Formula	Symmetry	System	Functional	Remark	Result
triclinic C12H16BiN6O2S2	P-1	-	ML-r²SCAN+rVV10	-	E_f -0.13 eV/atom
1L BiOCl supported on Ru (10-10)	-	-	ML-r²SCAN+rVV10	-	work of adhesion W_adh for rigid separation 0.71 J/m2
Li(110) on TaN-ended Ta2N(−12−11) (ε-Fe2N structure)	-	-	ML-r²SCAN+rVV10	this method failed a lab check	work of separation 2.17 J/m2
monoclinic Al2Sr3Sb4	C2/c	-	ML-r²SCAN	-	compression modulus 37.5 GPa
cubic EuKCs2Br6	Fm-3m	-	ML-r²SCAN+rVV10	-	effective mass of holes 3.14 mₑ
tetragonal Zn14LiTlO16	P-4m2	-	ML-r²SCANh	-	predicted VBM–CBM gap 1.82 eV
tetragonal Sr2BaF6	I4/mmm	silicon replacing strontium	ML-DD-RSH-CAM	further charges may be stable	E(0/1-) - E_VBM 9.34 eV
amorphous 53.3SnO2-23.9ZnO-8.7Ga2O3-14.1WO3 (mol%)	-	-	ML-r²SCAN+rVV10	a learned potential made the glass	energy of formation from the elements -1.84 eV/atom
crystalline IrMo deposited on ZrO2	-	-	ML-r²SCAN	a learned potential made the glass	work of adhesion W_ad for rigid separation 2.99 J/m2
amorphous As31Ga15S46Se8	-	-	ML-r²SCAN+D3	a learned potential made the glass	predicted band gap excluding tail states 1.74 eV
amorphous N48La32Nb11Si9 oxide	-	-	ML-r²SCAN with HSE06's shift	a learned potential made the glass; this method failed a lab check	predicted Tauc gap 4.33 eV
Ba0.5Pb0.5HfO3/Ba0.5Ca0.5Hf0.75Ti0.25O3 on SrSnO3(001)	-	-	an ML model of a dielectric-dependent hybrid with spin–orbit coupling	this method failed a lab check	valence band step from Ba0.5Ca0.5Hf0.75Ti0.25O3 to Ba0.5Pb0.5HfO3 0.84 eV
monoclinic Ga7YSe20	Cm	neutral selenium vacancy, at the Se-rich extreme	ML-r²SCAN+rVV10	-	E_f 0.61 eV
Ni11Ru11Ga20Se2	P-4m2	(001) surface	ML-RPBE	-	RPBE adsorption energy of O 1.94 eV
NbIr (110) (P4/mmm)/CaBr2 (100) (Pnnm) stack	-	-	ML-r²SCAN+rVV10 with HSE06 band edges	this method failed a lab check	barrier height Φ_Bn 2.46 eV
amorphous Al59B21P13Y7 oxide	-	-	ML-r²SCAN+rVV10	a learned potential made the glass	mass density 2.95 g/cm3
hexagonal MgNaAs	P-62m	-	ML-r²SCAN	-	predicted VBM–CBM gap 1.50 eV
MgO (100) (Fm-3m)/LaAsTe (100) (Pnma)	-	-	ML-r²SCAN+rVV10 with HSE06 band edges	-	valence band step from LaAsTe to MgO -3.93 eV
amorphous 34.5Al2O3-56.1SiO2-9.4Nb2O5 (mol%)	-	-	ML-r²SCAN with HSE06's shift	a learned potential made the glass; this method failed a lab check	predicted Tauc gap 4.64 eV
amorphous Lu0.55Y0.45O0.83N0.447	-	-	ML-r²SCAN+rVV10	a learned potential made the glass	energy of formation from the elements -2.94 eV/atom
rhombohedral Cr2Ra3Se6	R-3c	-	ML-r²SCAN	-	G 24.3 GPa
crystalline Au3Mo on amorphous HfO2 with 4.5 O/nm² between them	-	-	ML-r²SCAN	a learned potential made the glass	work of adhesion W_ad for rigid separation 2.54 J/m2
amorphous As55Ge9Te36	-	-	ML-r²SCAN with HSE06's shift	a learned potential made the glass; this method failed a lab check	predicted Tauc gap 0.70 eV
PbPtS3	Pnma	-	ML-r²SCAN+rVV10	-	compression modulus 48.8 GPa
Gd2Cd2O5	P42/m	-	ML-r²SCAN	without LO-TO splitting	highest phonon wavenumber at q = 0 (without LO–TO splitting) 570 cm-1
Tl in W at 600 K	-	-	ML-r²SCAN	-	ΔG_seg (bulk → GB) -1.89 eV
1L PtSe2 supported on Au (110)	-	-	ML-r²SCAN+rVV10	-	work of adhesion W_adh for rigid separation 0.95 J/m2
HfMo2/ZnSe (001)	-	-	ML-r²SCAN with HSE06 band edges	this method failed a lab check	barrier height Φ_Bn 1.06 eV
trigonal Rh3Fe2Sc	P-3m1	-	ML-r²SCAN	-	G 74 GPa
In0.9375Al0.0625As0.5P0.5/In0.25Ga0.75As0.875Sb0.125 heterojunction, pseudomorphic on InP(001)	-	-	ML-HSE06 with spin–orbit coupling	this method failed a lab check	valence band step from In0.25Ga0.75As0.875Sb0.125 to In0.9375Al0.0625As0.5P0.5 -0.36 eV
amorphous Si0.72B0.26Ca0.02O1.368N0.321	-	-	ML-r²SCAN+rVV10	a learned potential made the glass	elastic modulus 75 GPa
1L GaSe supported on W (110)	-	-	ML-r²SCAN+rVV10 with HSE06 band edges	this method failed a lab check	barrier height Φ_Bn 1.14 eV